Output of a DFT surrogate for known or invented materials (not simulated directly):

When ScNbRhAl3(02-21) (R3m, rhombohedral) is calculated with ML-r²SCAN, the specific surface energy is 1.9 J/m².

When matlockite-type BaHBr is calculated with ML-r²SCAN+rVV10, the effective mass of electrons is 0.5 m_0.

We ran ML-r²SCAN on maleevite (BaSi2B2O8) and found that its high-frequency dielectric constant is 2.8.

We ran ML-r²SCAN+rVV10 on LaCuO2(01-12) with a Cu3NbS4(110) overlayer (remark: this method failed a lab check) and found that its interfacial work of separation is 0.9 J/m².